Output of a DFT surrogate for materials that may not exist.

ML-r2SCAN+rVV10 with HSE06 band edges predicts that F4̄3m BeSe(100) with an Ibam SiS₂(010) overlayer has a valence offset (film less substrate) of -2.12 eV.